At the ML-r²SCANh level, CsGaSTe (P1) shows an electronic permittivity of 4.27.
According to ML-HSE06 hybrid DFT, ClCsO6Ru (C2) has an electronic permittivity of 3.15.
According to ML-r2SCAN meta-GGA, AgF6GeRb (P312) has an electronic permittivity by r2SCAN of 2.01.
At the ML-HSE06 hybrid DFT level, CaF6Pt (R-3) shows an electronic permittivity of 2.29.
According to ML-r2SCAN meta-GGA, Cd10SSe8Te (I-4) has an electronic permittivity by r2SCAN of 6.59.
According to ML-r2SCAN meta-GGA, GaNa3P4Sr3 (P1) has an electronic permittivity by r2SCAN of 6.77.
According to ML-r2SCAN meta-GGA, AgO6VW (P-1) has an electronic permittivity by r2SCAN of 5.71.
According to ML-r²SCAN and r²SCAN+rVV10, As6Mo2O19Sr12V4 (I4/mmm) has an electronic permittivity of 8.2.
At the ML-HSE06 hybrid DFT level, Ga12BiAs11 (P1) shows an electronic permittivity of 11.6.
At the ML-HSE06, on the structure from r²SCAN+U level, Cu2Dy2O10Pr2Ti (P21/c) shows an electronic permittivity of 4.75.
At the ML-r2SCAN meta-GGA level, KSn(C2O4)F (P21/c) shows an electronic permittivity by r2SCAN of 2.90.
According to ML-r2SCAN meta-GGA, AlFe6GaS4Se4 (P42/mcm) has an electronic permittivity by r2SCAN of 9.2.
According to ML-HSE06 hybrid DFT, AuBaLaPo2Se (Cmcm) has an electronic permittivity of 8.9.
According to ML-r2SCAN meta-GGA, SnNb2O6 (Pmmm) has an electronic permittivity of 6.47.
At the ML-r2SCAN meta-GGA level, Cs3Li2GaMo4O16 (I-42d) shows an electronic permittivity of 2.68.
According to ML-r²SCAN and r²SCAN+rVV10, AcNaPb2S4 (I4/mmm) has an electronic permittivity of 9.1.